These calculated values have been blurred a little, so none is exact.

In the case of a vacancy of Hf next to interstitial H in monoclinic HfO2 (P21/c) (remark: the host may rearrange around v_Hf–H_i(0); the host may rearrange around v_Hf(0)), the pairing energy (positive if bound) for neutral defects from approximate HSE06 hybrid DFT is 5.34 eV.
Estimated energy of segregation from the bulk for In for Si in plane 3 (site 1, with 2 Ge and 2 Si as neighbours) at a contact of amorphous Ti0.50(Si,Ge)0.50 on Si0.5Ge0.5, wide sample 1 (approximate r2SCAN (VASP, relaxed)): about -0.05 eV.
If approximate r2SCAN meta-GGA is used for the Ge/Si0.25Ge0.75(001) heterojunction with an interfacial Ge or Si atom replaced by Te (1.59×10¹⁴ per cm²) (remark: the alloy is an ordered stand-in), the resulting energy difference ΔE for Ge-site substitution in the first Si0.25Ge0.75 atomic layer, measured from the main interface site is about 0.0 eV.
We consider Ni(001) bonded to Si-terminated La2SiO5(010) (remark: this method failed a lab check: a work of adhesion's change between two substrates), for which the approximate r2SCAN+rVV10 separation work is about 0.74 J m-2.
Approximate HSE06 hybrid DFT | the carbon–vacancy complex (C_{N}–V_{N}) in gallium nitride (GaN) | pairing energy (positive if bound) for (C_{N}-V_{N}) (q = +2) from C_{N} (q = 0) + V_{N} (q = +2) | 1.0 eV
We consider the molybdenum–oxygen complex (Mo_{W}–O_{S}) in 2H-tungsten disulfide (P63/mmc), for which the approximate HSE06 hybrid DFT pairing energy (positive if bound) for (Mo_{W}-O_{S}) (q = 0) from Mo_{W} (q = 0) + O_{S} (q = 0) is about -0.07 eV.
